{"compound": "Pt(001) coating on MoB(110) (α-MoB type)", "method": "ML-r2SCAN+rVV10", "remark": "this method failed a lab check", "work of separation [J/m²]": 4.48}
{"compound": "In₀.₄₃₇₅Ga₀.₅₆₂₅As₀.₆₂₅P₀.₃₇₅–Al₀.₁₂₅Ga₀.₈₇₅As₀.₁₈₇₅Sb₀.₈₁₂₅ heterointerface grown on GaSb(110)", "method": "ML-HSE06+SOC", "remark": "this method failed a lab check", "electron barrier from the first layer into the second [eV]": 0.73}
{"compound": "Cs2KTlF6", "space_group": "P21/m", "method": "ML-DD-RSH-CAM with spin-orbit coupling", "predicted band gap [eV]": 8.90}
{"compound": "HoOs₂Si₂", "space_group": "I4/mmm", "system": "(100)-oriented surface", "method": "ML-r²SCAN", "work function [eV]": 4.37}
{"compound": "HfZrCSb", "space_group": "P6₃mc", "method": "ML-r²SCAN", "bulk modulus [GPa]": 147}
{"compound": "Cu₂ZnGeSe₄", "space_group": "I-42m", "system": "Mg(Cu) defect, in the growth that favours it most", "method": "ML-r2SCAN with HSE06 band edges", "remark": "further charges may be stable", "formation energy with Fermi level in mid gap [eV]": 0.53}
{"compound": "glassy B₃₁.₂Si₇.₃O₆₁.₅", "method": "ML-r2SCAN with HSE06's shift", "remark": "a learned potential made the glass; this method failed a lab check", "predicted Tauc gap [eV]": 8.04}
{"compound": "SrSnO₃", "space_group": "Cmcm", "system": "Y(Sr) defect, in the growth that favours it most", "method": "ML-r2SCAN with HSE06 band edges", "remark": "further charges may be stable", "formation energy with Fermi level in mid gap [eV]": -0.78}